A fitted model's guesses (not first-principles results)

ML-r2SCAN meta-GGA gives Mn$_2$HfS$_4$ in P4$_1$22, No. 91 (at 300 K) a lattice thermal conductivity in 100 nm grains of 1.76 W/(m K). ML-r2SCAN meta-GGA gives Na6LiTiGaO10 in P-1 (at 300 K) a median free path (heat carriers) of 12.4 nm.